These notes report only estimates from a machine-learned model of what the named methods would give, not calculations or measurements. Some random noise has been added.

Within surrogate HSE06, the pair binding energy for an adsorbed Nb atom as a nearest neighbour of one Bi atom in place of a host Mo atom in monolayer MoTe2 (remark: all defects neutral) comes to 2.33 eV.
The surrogate r2SCAN+rVV10 result for the separation energy per unit area (after relaxation, impurity kept on the side that minimizes the energy) of In(101) on C49-type ZrSi2(001) with an amount of Cr equivalent to 0.55 ML where the two meet (remark: this method has passed no lab check, and failed one on pairs that react) is about 1.7 J/m².
The predicted interfacial work of separation (both surfaces relaxed, impurity retained by the one that binds it more strongly) for Ni(111) on rock salt-type VN(110) with B at 3.4 atoms per nm² trapped beneath the film (remark: this method has passed no lab check, and failed one on pairs that react), using surrogate r2SCAN+rVV10, is about 4.09 J/m².
Density functional theory with surrogate HSE06 puts the neutral-pair binding energy (positive when the pair is more stable than its separate neutral parts) for the Ru interstitial as a nearest neighbour of an extra Hf atom between lattice sites in Ge at 2.18 eV.
Note on a single vanadium interstitial next to the Mo-on-Ge substitution in germanium: binding energy (neutral pair relative to its separate neutral parts, positive if bound) with surrogate HSE06 is about 2.3 eV.
[surrogate HSE06] The pair dissociation energy (energy needed to split the neutral pair into isolated neutral defects) for a single Se atom replacing Ge next to interstitial Ag in SiGe, ordered as zinc blende (the real alloy is random) is about 0.8 eV.
For the defect-pair binding energy for a pair of adjacent defects in cubic BN comprising Sn occupying one B site and one Hf atom in place of a host B atom (remark: all defects neutral), the surrogate HSE06 value is about -0.5 eV.
Property: association energy (energy released on pairing, with all species neutral); system: the Ag interstitial in the first coordination shell of one H atom in place of a host N atom in AlN; surrogate HSE06 value: 5.02 eV.
The value we adopt for the surrogate HSE06 pair binding energy (energy of the isolated neutral defects minus that of the neutral pair) of SiGe, ordered as zinc blende (the real alloy is random) with Li occupying one Ge site sitting right next to one Cr atom in an interstitial position is 2.3 eV.
With exchange and correlation described by surrogate HSE06, the overall binding energy for a vacant site bordered by one Si and three B in substitutional positions in germanium (remark: all defects neutral) is 0.6 eV.
The predicted binding energy (cost of moving the two defects far apart, all species neutral) for Ba occupying one B site in the first coordination shell of the Sn_B substitutional defect in BAs, using surrogate HSE06, is about 1.6 eV.
Turning to the interface between Au(001) and CoSi(110) (FeSi structure) containing O at 0.40 monolayer coverage (remark: this method has passed no lab check, and failed one on pairs that react), the surrogate r2SCAN+rVV10 relaxed work of separation amounts to about 0.9 J/m².
We consider the Mg-on-La substitution with the La monovacancy as its nearest neighbour in La2O3 (P-3m1), for which the surrogate HSE06 defect-pair binding energy (all species neutral, positive for attraction) is -0.24 eV.
